| Compound | Functional | Remark | Predicted band gap energy by the Tauc method [eV] |
|---|---|---|---|
| amorphous Ni52Lu43Ta5 oxide | ML-r2SCAN with HSE06's shift | a learned potential made the glass; this method failed a lab check | 4.3 |